Formula, Symmetry, Case, Method, Remark, VBM depth below vacuum [eV]
orthorhombic calcium disilicide, Pnma, (100) face, ML-DFT (r2SCAN), -, 3.24
Mg2CaNb2O8, P21/m, (010) surface, ML-DFT (r2SCAN), -, 6.98
monoclinic SrFeCu2P4O14, P2_1/c, (010) face, ML-DFT (r2SCAN), -, 5.97
monoclinic CsRbO, C2, (11-1) face, ML-DFT (r2SCAN), -, 1.69
monoclinic KSbSe2, P2_1/c, (010) face, ML-r2SCAN+rVV10, -, 4.65
monoclinic YAuF6, P2_1/c, (112) face, ML-DFT (r2SCAN), -, 8.62
RbErP2S6, P-1, (011) surface, ML-DFT (r2SCAN), 4f levels left out, 5.72
LuZr3CuPbS7O2, Pmn21, (010) surface, ML-DFT (r2SCAN), -, 5.39